# Neural-network predictions for possibly hypothetical materials

- BaSc6Te8 in No. 10: ML-r2SCAN percentage of solar radiation absorbed by an opaque slab 68 %
- PdAsTe in No. 198: ML-r2SCAN percentage of solar radiation absorbed by an opaque slab 42 %
- MgNbFe2 in Immm: ML-r2SCAN percentage of solar radiation absorbed by an opaque slab 42 %
- ZrTi2Nb4V2Bi18 in No. 160: ML-r2SCAN percentage of solar radiation absorbed by an opaque slab 43 %
- Cu2TaO4 in No. 141: ML-r2SCAN percentage of solar radiation absorbed by an opaque slab 82 %
- YMg3Ni in No. 11: ML-r2SCAN percentage of solar radiation absorbed by an opaque slab 32 %
- Mg2RuTe in No. 92: ML-r2SCAN percentage of solar radiation absorbed by an opaque slab 56 %
- Y2CoIrGe2 in Pmc21: ML-r2SCAN percentage of solar radiation absorbed by an opaque slab 51 %
- TiPdPt in Cmcm: ML-r2SCAN percentage of solar radiation absorbed by an opaque slab 44 %
- BaPdAgAu in No. 160: ML-r2SCAN percentage of solar radiation absorbed by an opaque slab 46 %
- Y3RhMg2Sn3 in No. 189: ML-r2SCAN percentage of solar radiation absorbed by an opaque slab 51 %
- NiIrPt2 in No. 160: ML-r2SCAN percentage of solar radiation absorbed by an opaque slab 23 %
- YCa2SnN in No. 123: ML-r2SCAN percentage of solar radiation absorbed by an opaque slab 63 %
- Cr3ZrRu in No. 12: ML-r2SCAN percentage of solar radiation absorbed by an opaque slab 40 %
- BaZn2AlSi in No. 107: ML-r2SCAN percentage of solar radiation absorbed by an opaque slab 46 %
- RbSc2Ag7S16 in No. 115: ML-r2SCAN percentage of solar radiation absorbed by an opaque slab 70 %
- WNiIr in No. 44: ML-r2SCAN percentage of solar radiation absorbed by an opaque slab 37 %
- Nb2S in No. 12: ML-r2SCAN percentage of solar radiation absorbed by an opaque slab 42 %
- ZnRhSb2 in No. 164: ML-r2SCAN percentage of solar radiation absorbed by an opaque slab 37 %
- Mg3Sc3In8 in No. 139: ML-r²SCAN+rVV10 percentage of solar radiation absorbed by an opaque slab 34 %
- BaRh2InAl in No. 119: ML-r2SCAN percentage of solar radiation absorbed by an opaque slab 39 %
- Co4Ga3Al in No. 139: ML-r2SCAN percentage of solar radiation absorbed by an opaque slab 48 %
- LaNpGe4Pd12 in No. 71: ML-r2SCAN percentage of solar radiation absorbed by an opaque slab 42 %
- Mg6Ni5Ga in No. 65: ML-r2SCAN percentage of solar radiation absorbed by an opaque slab 32 %
- Al10IrRh in No. 140: ML-r2SCAN percentage of solar radiation absorbed by an opaque slab 39 %
- Ti3Co5Cu7Sb7Au7 in P3m1: ML-r2SCAN percentage of solar radiation absorbed by an opaque slab 42 %
- ThGa3Co6Ni4Ge5 in No. 160: ML-r2SCAN percentage of solar radiation absorbed by an opaque slab 46 %
- W2PtRh6 in No. 12: ML-r2SCAN percentage of solar radiation absorbed by an opaque slab 29 %
- SmCo29Si8 in No. 15: ML-r2SCAN percentage of solar radiation absorbed by an opaque slab 38 %
- WMo2N3 in No. 162: ML-r2SCAN percentage of solar radiation absorbed by an opaque slab 44 %
- Nd2Co3Al6 in No. 15: ML-r2SCAN percentage of solar radiation absorbed by an opaque slab 45 %
- Ti9N6O4 in No. 6: ML-r2SCAN percentage of solar radiation absorbed by an opaque slab 38 %